Crystal & Symmetry & Method & m$_e$* [m0] \\
\hline
HRb$_3$S$_2$ & C2/m, No. 12 & ML-r2SCAN+rVV10 & 0.42 \\